Estimated by a model fitted to DFT

Ti$_3$O(10$\bar{1}$0) on W$_5$Si$_3$(100) by estimated r2SCAN+rVV10 => work of separation 3.92 J m⁻²
Mg$_2$Ge(110) on AgInS$_2$(101) by estimated r2SCAN+rVV10 => work of separation 1.29 J m⁻²
WS$_2$(0001) on CsPbCl$_3$(110) by estimated r2SCAN+rVV10 => work of separation 0.21 J m⁻²
CoSi(100) on Pd$_3$Sn(110) by estimated r2SCAN+rVV10 => work of separation 3.15 J m⁻²
PbS(110) on LaScO$_3$(100) by estimated r2SCAN+rVV10 => work of separation 0.94 J m⁻²
Co$_2$FeSi(100) on Bi$_2$TeO$_6$(010) by estimated r2SCAN+rVV10 (remark: this method failed a lab check: work of separation) => work of separation 3.68 J m⁻²
P63/mmc NiSb(10-11) on Pnnm PtGe2(101) by estimated r2SCAN+rVV10 => work of separation 2.29 J m⁻²
monoclinic tantalum triselenide (10-1) on top of cubic cesium hexachloroplatinate (111) by estimated r2SCAN+rVV10 (remark: this method failed a lab check: work of separation) => work of separation 0.21 J m⁻²
Mg(10$\bar{1}$0) on CuTe(001) by estimated r2SCAN+rVV10 => work of separation 0.7 J m⁻²
FeBO$_3$(0001) on InBO$_3$(10$\bar{1}$4) by estimated r2SCAN+rVV10 => work of separation 0.74 J m⁻²
AlB$_2$(0001) on MgCl$_2$(0001) by estimated r2SCAN+rVV10 (remark: this method failed a lab check: work of separation) => work of separation 0.27 J m⁻²
TaSb$_2$(001) on Zr$_3$GeO$_8$(001) by estimated r2SCAN+rVV10 (remark: this method failed a lab check: work of separation) => work of separation 1.89 J m⁻²
NdZn(110) on trigonal GeO$_2$(10$\bar{1}$1) by estimated r2SCAN+rVV10 (remark: this method failed a lab check: work of separation) => work of separation 2.66 J m⁻²
Fm-3m NiSi2(110) on P-421c Pd4S(001) by estimated r2SCAN+rVV10 => work of separation 3.62 J m⁻²
Ba$_2$PbO$_4$(110) on HfSiO$_4$(100) by estimated r2SCAN+rVV10 => work of separation 1.63 J m⁻²
Pnma TlF3(010) on P-3m1 Sm2O2S(01-11) by estimated r2SCAN+rVV10 => work of separation 1.81 J m⁻²
P63/mmc WSe2(0001) on P2/c ZnWO4(111) by estimated r2SCAN+rVV10 => work of separation 0.26 J m⁻²
CuAu(101)/ZrSiO$_4$(101) stack by estimated r2SCAN+rVV10 (remark: this method failed a lab check: a work of adhesion's change between two substrates) => work of separation 1 J m⁻²
Fm-3m Co(100) on Pm-3m CsPbF3(100) by estimated r2SCAN+rVV10 (remark: this method failed a lab check: work of separation) => work of separation 0.57 J m⁻²
SnSe(100) (Pnma) on Bi$_2$Se$_3$(0001) by estimated r2SCAN+rVV10 => work of separation 0.29 J m⁻²
CoAl(100) on ScAl$_3$(110) by estimated r2SCAN+rVV10 => work of separation 5.44 J m⁻²
Cr(111) on Pb(111) by estimated r2SCAN+rVV10 => work of separation 2.19 J m⁻²
Pmmn RuB2(110) on Fd-3m Si(110) by estimated r2SCAN+rVV10 (remark: this method failed a lab check: work of separation) => work of separation 3.23 J m⁻²
LaMg$_2$(110) on TaNi$_3$(010) by estimated r2SCAN+rVV10 => work of separation 3.59 J m⁻²